Predictions of a model fitted to DFT for real and hypothetical materials:

Formula	Space group	Functional	Longitudinal elastic wave velocity (v_l) [km s⁻¹]
Zn2S2O7	P1	ML-r²SCAN	4.34
Au4YC	P6/mmm	ML-r²SCAN	3.50
Ba3SbAlO3	P63/mmc	ML-r²SCAN	4.31
La6S3Cl5	C2/m	ML-r²SCAN	3.88
Tm4Zr3P6Pd6Pt2	P-3m1	ML-r²SCAN	4.79
AuPdLaSi2	I-4m2	ML-r²SCAN	4.83
Al11Er3	Immm	ML-r²SCAN	5.44
Ca4Au3AgBa2	P-4m2	ML-r²SCAN	2.80
GaSc3B4O12	R32	ML-r²SCAN	8.78
TiZn2Al	P63/mmc	ML-r²SCAN	6.03
SrPdCu2	Pmmn	ML-r²SCAN	3.79
Ca2ZrO4	Pbca	ML-r²SCAN	7.38
Ga3Dy4Ge	Pmm2	ML-r²SCAN	4.24
Pt4RhNi4	I4/mmm	ML-r²SCAN	4.84
WMo3B4	Pm	ML-r²SCAN	7.63
Y2Rh3Sb	P63/mmc	ML-r²SCAN	4.89
Ca3Mg3ScSi3Rh9	P-1	ML-r²SCAN	5.44
holmium oxysulfate	C2/c	ML-r²SCAN+rVV10	5.39
GdCoAu	P-62m	ML-r²SCAN	3.55
ZnTaK	Cmcm	ML-r²SCAN	2.75
Ni3ZrBa2K3O10	P-1	ML-r²SCAN	5.15
BiNb6Ti4Sb2Cl	I4/mcm	ML-r²SCAN	4.77
Al2Sr2Si3	C2/m	ML-r²SCAN	5.66
Ta2Ni3Pt4	C2/m	ML-r²SCAN	4.77